Estimated by a model fitted to DFT

1. β-Si3N4 in P63/m, Al on Si's site next to As on Si's site: surrogate hybrid DFT (HSE06) E_bind ((Al(Si)-As(Si))²⁻ from Al(Si)⁻ + As(Si)⁻, > 0 is attractive) -0.39 eV
2. monoclinic ZrO2 in P21/c, Sb on Zr's site next to interstitial N: ML-estimated hybrid DFT (HSE06) E_bind ((Sb(Zr)-Nᵢ)⁻ from Sb(Zr)⁺ + Nᵢ²⁻, > 0 is attractive) 0.84 eV
3. baddeleyite-type hafnium oxide, (Si(Hf) + B(Hf)) complex: ML-hybrid DFT (HSE06) E_bind ((B(Hf)-Si(Hf))⁺ from B(Hf)⁰ + Si(Hf)⁺, > 0 is attractive) 1.21 eV
4. molybdenite (molybdenum disulfide) in P6₃/mmc, (Va(S) + Mn(Mo)) complex: estimated hybrid DFT (HSE06) E_bind (Fermi level in the middle of the gap, > 0 is attractive) 0.56 eV
5. Si2N2O in Cmc21, Ga on O's site next to W on Si's site: surrogate hybrid DFT (HSE06) E_bind ((Ga(O)-W(Si))²⁻ from Ga(O)²⁻ + W(Si)⁰, > 0 is attractive) 1.95 eV
6. sapphire (alumina), (Cl(O) + Be(Al)) complex: ML-estimated hybrid DFT (HSE06) E_bind ((Be(Al)-Cl(O))⁰ from Be(Al)⁻ + Cl(O)⁺, > 0 is attractive) 1.54 eV
7. diamond cubic Si in Fd-3m, Pd on Si's site next to interstitial Cr: ML-estimated hybrid DFT (HSE06) E_bind (Fermi level at the conduction band minimum, > 0 is attractive) 1.35 eV
8. rutile germanium dioxide, (Fᵢ + C(Ge)) complex: ML-estimated hybrid DFT (HSE06) E_bind ((C(Ge)-Fᵢ)⁰ from C(Ge)⁰ + Fᵢ⁰, > 0 is attractive) 1.14 eV
9. wurtzite GaN in P63mc, interstitial Cu next to interstitial Li: estimated hybrid DFT (HSE06) E_bind (neutral pair from neutral constituents, > 0 is attractive) 1.09 eV
10. zircon-type hafnium silicate, (Na(Si) + Ga(Hf)) complex: estimated hybrid DFT (HSE06) E_bind ((Ga(Hf)-Na(Si))³⁻ from Ga(Hf)⁻ + Na(Si)²⁻, > 0 is attractive) 0.34 eV
11. 4H-silicon carbide in P6₃mc, (Pd(C) + P(C)) complex: ML-estimated hybrid DFT (HSE06) E_bind (neutral pair from neutral constituents, > 0 is attractive) 1.58 eV
12. zinc-blende GaAs in F-43m, B on Ga's site next to Sr on Ga's site: surrogate hybrid DFT (HSE06) E_bind (neutral pair from neutral constituents, > 0 is attractive) 0.48 eV
13. beta-gallium oxide in C2/m, (Gaᵢ + Li(Ga)) complex: surrogate hybrid DFT (HSE06) E_bind ((Li(Ga)-Gaᵢ)²⁺ from Li(Ga)⁻ + Gaᵢ³⁺, > 0 is attractive) 3.26 eV
14. gallium antimonide, (Si(Sb) + As(Sb)) complex: ML-hybrid DFT (HSE06) E_bind (Fermi level at the valence band maximum, > 0 is attractive) -0.02 eV
15. quartz (silica) in P3₂21, (Oᵢ + As(O)) complex: ML-estimated hybrid DFT (HSE06) E_bind ((As(O)-Oᵢ)⁰ from As(O)⁰ + Oᵢ⁰, > 0 is attractive) 3.85 eV
16. aluminum nitride, (Ti(Al) + P(Al)) complex: surrogate hybrid DFT (HSE06) E_bind ((P(Al)-Ti(Al))⁰ from P(Al)⁰ + Ti(Al)⁰, > 0 is attractive) 0.8 eV